ML-HSE06 gives Br$_2$O$_2$Sr$_2$Zn (I4/mmm, #139) an estimated band-gap energy of 3.23 eV. ML-r²SCAN predicts that the (0001) surface of Mg2InSb3S8 (R-3m) has a r²SCAN adsorption energy of OOH of 3.91 eV. ML-r²SCAN+rVV10 with HSE06 band edges predicts that the interface between Ag (111) and fluorite-type SrF$_2$ (110) has an n-SBH of 4.34 eV. ML-HSE06+SOC gives an In$_x$Al$_{1-x}$N (x = 0.375)/AlN heterostructure, coherently strained to (0001)-oriented AlN (remark: this method failed a lab check) a conduction band step from In$_{0.375}$Al$_{0.625}$N to AlN of 1.72 eV. ML-r²SCAN+rVV10 with HSE06 band edges gives a hexagonal HfB$_2$ (10-11)/cubic MgS (100) Schottky contact (remark: this method failed a lab check) an n-SBH of 1.15 eV. ML-HSE06 predicts that amorphous Sb63Y37 oxide (remark: a learned potential made the glass) has an estimated band gap E$_g$ including band-tail states of 3.94 eV. ML-r²SCAN gives Ti$_3$Mo on a-ZrO$_2$ (remark: a learned potential made the glass) an unrelaxed work of separation of 4.24 J/m^2. an ML model of a dielectric-dependent hybrid+SOC gives a SrSnO$_3$/CaZr$_x$Sn$_{1-x}$O$_3$ (x = 0.75) heterostructure, coherently strained to (001)-oriented CaHfO$_3$ (remark: this method failed a lab check) a valence band step from CaZr$_{0.75}$Sn$_{0.25}$O$_3$ to SrSnO$_3$ of -0.19 eV. ML-r²SCAN predicts that the amorphous SiO$_2$/HfO$_2$ interface modified by an oxide layer of 75 at.% Zr and 25 at.% Th on a cation basis (remark: a learned potential made the glass; this method failed a lab check; the HfO2 is largely crystalline) has a threshold voltage shift ΔV$_{th}$ of -0.177 V. ML-r²SCAN+D4 gives Ag$_8$GaSe$_{43}$Ta$_{21}$ (P3, #143) an estimated band-gap energy of 0.00 eV. ML-HSE06+SOC gives GaAs0.9375Sb0.0625/In0.125Ga0.875As0.8125P0.1875 on GaAs(001) (remark: this method failed a lab check) a conduction band step from GaAs$_{0.9375}$Sb$_{0.0625}$ to In$_{0.125}$Ga$_{0.875}$As$_{0.8125}$P$_{0.1875}$ of 0.01 eV. ML-r²SCAN gives glassy BTaAlO$_x$ (B:Ta:Al = 47:45:8) (remark: a learned potential made the glass) a zero-frequency dielectric constant of 9.8. ML-r²SCAN+rVV10 predicts that BL HfSiSe (remark: this method failed a lab check) has an interfacial work of separation of 0.437 J/m^2. ML-r²SCAN predicts that a neutral O vacancy in ScAgO2 (R-3m) (O-rich) has an E$_f$ of 4.64 eV. ML-r²SCAN gives the amorphous SiO$_2$/HfO$_2$ interface modified by an oxide layer of 50 at.% In and 50 at.% P on a cation basis (remark: a learned potential made the glass; this method failed a lab check; the HfO2 is largely crystalline) a threshold voltage shift ΔV$_{th}$ of -0.257 V. ML-r²SCAN gives melt-quenched amorphous Al–Ni–B (63 at.% Al, 25 at.% Ni and 12 at.% B) (remark: a learned potential made the glass; the modulus is about 15% above a fully relaxed glass's) a Young's modulus E of 128 GPa.